Formula & Symmetry & Method & Bulk modulus K [GPa] \\
\hline
PbY$_5$Te$_4$ & I4/m, no. 87 & ML-r²SCAN & 62 \\
Sc$_2$MgRh & P4/mmm, no. 123 & ML-r²SCAN & 74 \\
Sc$_3$HfOs$_8$ & P3m1, no. 156 & ML-r²SCAN & 260 \\
Na$_{10}$Pt$_8$N$_9$ & P31m, no. 157 & ML-r²SCAN & 77 \\